Calculated results with some random noise added

approximate HSE06 run on diamond-cubic Ge in Fd-3m, vacancy of Ge next to interstitial F finished: triple acceptor level (3-/2-) above Ev = 0.7 eV
approximate HSE06 run on α-Al2O3 in R-3c, No. 167, pair made of carbon incorporated on the oxygen sublattice and yttrium incorporated on the aluminum sublattice (C_O–Y_Al) (remark: C_O–Y_Al(+4) may not be converged; the host may rearrange around C_O–Y_Al(+4); C_O(+4) may not be converged) finished: pairing energy (C_O[4+] + Y_Al[0] -> (C_O-Y_Al)[4+], > 0 is attractive) = 1.02 eV
approximate HSE06 run on bixbyite In2O3 in Ia-3, vacancy of In next to interstitial H (remark: the host may rearrange around v_In–H_i(+2); the host may rearrange around v_In–H_i(+1)) finished: double donor level (1+/2+) above Ev = 0.26 eV
approximate HSE06 run on 4H-SiC in P63mc, Be on Si's site next to interstitial F (remark: Be_Si–F_i can rearrange into a lower defect) finished: pairing energy (Be_Si[2-] + F_i[1+] -> (Be_Si-F_i)[1-], > 0 is attractive) = 2.72 eV
approximate HSE06 run on monoclinic HfO2, pair made of barium incorporated on the hafnium sublattice and lanthanum incorporated on the hafnium sublattice (Ba_Hf–La_Hf) (remark: the host may rearrange around Ba_Hf–La_Hf(-1)) finished: transition level (3-/1-) above Ev = 1.06 eV
approximate HSE06 run on Si, pair made of a substitutional gold atom and a substitutional tin atom (Au_Si–Sn_Si) (remark: at or just beyond a band edge in HSE06) finished: double donor level (1+/2+) above Ev = -0.25 eV
approximate HSE06 run on HfSiO4 in I41/amd, vacancy of Si next to interstitial H (remark: the host may rearrange around v_Si–H_i(+1); v_Si(0) can rearrange into a lower defect; v_Si can rearrange into a lower defect) finished: pairing energy (V_Si[0] + H_i[1+] -> (V_Si-H_i)[1+], > 0 is attractive) = 2.62 eV
approximate HSE06 run on α-quartz SiO2, pair made of sulfur incorporated on the oxygen sublattice and zirconium incorporated on the silicon sublattice (S_O–Zr_Si) (remark: the host may rearrange around S_O–Zr_Si(+2)) finished: double donor level (1+/2+) above Ev = 1.32 eV
approximate HSE06 run on 2H-WSe2 in P63/mmc, N on Se's site next to a vacancy of Se finished: pairing energy (N_Se[1-] + V_Se[0] -> (N_Se-V_Se)[1-], > 0 is attractive) = 0.03 eV
approximate r2SCAN run on Y2O3 in Ia-3, Ru migration by the interstitial mechanism, bixbyite, charge +1, unpaired electrons: 1 (remark: If the spin changes on the way, to 3 unpaired electrons, the barrier in r2SCAN could be as low as 2.10 eV; If the spin changes on the way, to 3 unpaired electrons, the barrier in HSE06 could be as low as 2.14 eV) finished: Em (3D) = 2.23 eV
approximate HSE06 run on zinc telluride (ZnTe), missing zinc atom (V_Zn) finished: acceptor ionization energy (1-/0) = 0.45 eV
approximate HSE06 run on wurtzite ZnO in P63mc, Cl on O's site next to N on O's site finished: pairing energy (Cl_O[1+] + N_O[0] -> (Cl_O-N_O)[1+], > 0 is attractive) = -0.34 eV
approximate HSE06 run on zinc blende Si0.5Ge0.5 in F-43m, No. 216, pair made of boron incorporated on the silicon sublattice and a missing germanium atom (B_Si–V_Ge), compositionally ordered alloy (remark: B_Si–v_Ge(0) can rearrange into a lower defect; B_Si–v_Ge(-1) can rearrange into a lower defect) finished: acceptor ionization energy (1-/0) = 0.39 eV
approximate HSE06 run on gallium nitride (GaN), pair made of boron incorporated on the gallium sublattice and fluorine incorporated on the nitrogen sublattice (B_Ga–F_N) finished: pairing energy (neutral defects, > 0 is attractive) = 0.75 eV
approximate HSE06 run on monoclinic Ga2O3, pair made of indium incorporated on the gallium sublattice and a native oxygen interstitial (In_Ga–O_i) finished: pairing energy (neutral defects, > 0 is attractive) = -0.14 eV
approximate r2SCAN run on GeO2 in P42/mnm, No. 136, vacancy-mediated nitrogen diffusion on the oxygen sublattice, rutile, singly positive finished: Em (3D) = 2.35 eV
approximate HSE06 run on ordered Hf0.5Zr0.5O2 in Pc, No. 7, carbon incorporated on the oxygen sublattice (C_O), compositionally ordered alloy finished: triple donor level (2+/3+) above Ev = 3.12 eV
approximate r2SCAN run on calcium fluoride (CaF2) in Fm-3m, No. 225, migration of the helium interstitial, fluorite-type, net charge 0 finished: Em (3D) = 1.39 eV
approximate HSE06 run on cubic diamond (C), pair made of a native carbon interstitial and a native carbon interstitial (C_i–C_i) finished: pairing energy (C_i[0] + C_i[0] -> (C_i-C_i)[0], > 0 is attractive) = 7.13 eV
approximate HSE06 run on indium gallium zinc oxide (InGaZnO4) in P2/m, No. 10, pair made of tungsten incorporated on the indium sublattice and a native oxygen interstitial (W_In–O_i), compositionally ordered alloy (remark: W_In(+3) may not be converged) finished: pairing energy (Fermi level in the middle of the gap, > 0 is attractive) = 0.1 eV
approximate HSE06 run on gallium phosphide (GaP), pair made of silicon incorporated on the gallium sublattice and zinc incorporated on the gallium sublattice (Si_Ga–Zn_Ga) finished: pairing energy (Si_Ga[1+] + Zn_Ga[1-] -> (Si_Ga-Zn_Ga)[0], > 0 is attractive) = 0.05 eV
approximate HSE06 run on gallium arsenide (GaAs), pair made of boron incorporated on the gallium sublattice and tellurium incorporated on the arsenic sublattice (B_Ga–Te_As) finished: pairing energy (neutral defects, > 0 is attractive) = 0.45 eV
approximate r2SCAN run on zinc selenide (ZnSe), vacancy-mediated indium diffusion on the zinc sublattice, singly negative finished: Em (3D) = 1.27 eV
approximate HSE06 run on h-BN in P63/mmc, C on B's site next to C on B's site finished: pairing energy (C_B[1-] + C_B[0] -> (C_B-C_B)[1-], > 0 is attractive) = 0.12 eV
approximate r2SCAN run on ZrSiO4 in I41/amd, No. 141, migration of the chlorine interstitial, zircon-type, singly negative (remark: In r2SCAN a form with the displaced host atom further from the guest, or the host further rearranged, lies up to 0.5 eV below the lowest compact form) finished: Em along [0 0 1] = 0.19 eV
approximate HSE06 run on molybdenite (MoS2) in P63/mmc, No. 194, pair made of chlorine incorporated on the sulfur sublattice and phosphorus incorporated on the sulfur sublattice (Cl_S–P_S) finished: pairing energy (Fermi level at the valence band maximum, > 0 is attractive) = 0.14 eV
approximate HSE06 run on aluminum nitride (AlN), pair made of calcium incorporated on the aluminum sublattice and gallium incorporated on the aluminum sublattice (Ca_Al–Ga_Al) finished: pairing energy (Ca_Al[1+] + Ga_Al[0] -> (Ca_Al-Ga_Al)[1+], > 0 is attractive) = -0.31 eV
approximate HSE06 run on beta-Si3N4, pair made of boron incorporated on the silicon sublattice and oxygen incorporated on the nitrogen sublattice (B_Si–O_N) (remark: the host may rearrange around O_N(-1)) finished: pairing energy (B_Si[1-] + O_N[1-] -> (B_Si-O_N)[2-], > 0 is attractive) = -0.41 eV